Values estimated by a neural network (not simulated directly)

We ran ML-r²SCAN+U on the cobalt gallium molybdenum oxide CoGaMoO₆ (P4₂nm) (temperature: 300 K) and found that its wave-like tunneling share of κ_L in percent is 5.